Surrogate-model predictions

Crystal, Functional, Remark, Work of separation [J/m²]
cubic germanium(100)/rhombohedral copper aluminum oxide (01-12) interface, ML-predicted r2SCAN+rVV10, -, 0.84
P63/mmc CuAlO2(10-10) on Pnnm InS(100), ML-predicted r2SCAN+rVV10, -, 0.49
oP10-CrB4(100)/fcc copper(100) interface, ML-predicted r2SCAN+rVV10, -, 3.62
P6/mmm LaGa2(10-12) on Pm-3n Nb3Sn(100), ML-predicted r2SCAN+rVV10, -, 2.89
cubic lanthanum monoselenide (100)/cubic calcium oxide (100) interface, ML-predicted r2SCAN+rVV10, this method failed a lab check: work of separation, 0.55
cubic LuMg(100)/cubic TiRu(111) interface, ML-predicted r2SCAN+rVV10, -, 4.44
hexagonal LaCu2(10-10)/cubic germanium(111) interface, ML-predicted r2SCAN+rVV10, this method failed a lab check: work of separation, 2.34
cubic TiIr3(111)/face-centered cubic platinum(111) interface, ML-predicted r2SCAN+rVV10, -, 5.39